Estimates, from a fitted model

Columns: ML-estimated fundamental band gap [electron volts]; ML-estimated formation energy [eV/atom]; ML-estimated modulus of rigidity [gigapascals]; ML-estimated characteristic Debye temperature [K]
cubic WTaAgO6 (Fd-3m, cubic) = 3.26, -2.2, 39, 280
CdTeSb0.0085Bi0.0015 = 1.47, -0.50, 14, 160
BaYbSi2Al2S2N5 = 3.06, -1.6, 69, 490
Lu0.9Eu0.1VO4 = 3.72, -3.1, 53, 400
SnSi3Te3.8Se0.2 = 0.90, -0.20, 16, 200
LaCsSe2 = 3.20, -2.0, 19, 190
Zn3Mn4Li2O12 = 1.69, -1.9, 59, 500
Ag0.87Co0.13TaO4 = 1.91, -1.9, 50, 330
STe = 1.38, 0.00, 12, 170
Cs2Tl0.03In0.97AgBr6 = 2.33, -1.4, 11, 150
Sn2SbS2Cl3 = 2.00, -0.74, 12, 180
AgFe3ZrCsS6 = 0.96, -1.0, 20, 240
Na2.6As0.3S0.7 = 1.78, -1.0, 16, 330
Cd2Cr4Ho2Se4S15 = 1.18, -0.9, 23, 260
Bi2SrCs2Te5 = 0.64, -0.9, 13, 140
TlGaGe2S6 = 2.70, -0.59, 16, 220
cubic SrZr4Co3O12 (Im-3, cubic) = 2.59, -3.0, 90, 550
Sn4Ta2O13 = 4.08, -2.4, 110, 530
In1.72Cu0.28Se2.65 = 1.15, -0.59, 17, 190
Ba2Si0.5Ge0.5Se4 = 2.34, -1.6, 16, 190
In1.99Cu0.01O3 = 3.19, -1.9, 64, 420
TaCeSr2O6 = 2.33, -3.5, 58, 380
Ge0.89Sn0.11S = 1.51, -0.35, 20, 260
Cs3Sb1.02Bi0.98Br9 = 2.38, -1.3, 7.4, 130
Rb1.2375Cs0.0125Bi7.25Pb3.5S15 = 0.95, -0.45, 21, 190
cubic Na1.8K0.2WO4 (Fd-3m, cubic) = 5.03, -2.3, 28, 350
Zn0.86Cd0.14S = 3.32, -1.0, 30, 320
Zr0.6Sn0.4S2 = 1.75, -1.3, 23, 250
MoNaCsO4 = 4.43, -2.2, 14, 240
Li3CoO3 = 1.94, -1.8, 46, 550
K2Ag0.7Li0.3SnSe4 = 1.87, -0.9, 10, 170
AgCuHgSi0.31Sn0.69Te4 = 0.47, -0.16, 16, 170